{"compound": "monoclinic Ni6Ir", "space_group": "C2/m", "system": "(001) facet", "method": "ML-r²SCAN", "work function [eV]": 4.61}
{"compound": "orthorhombic ZnRuAl", "space_group": "Pnma", "system": "(210) facet", "method": "ML-r²SCAN", "work function [eV]": 4.61}